Neural-network predictions for possibly hypothetical materials (not simulated directly)

When AuHgAg2Mg13Ac (Pmmm, no. 47) is calculated with ML-r2SCAN, the θ_D is 282 K.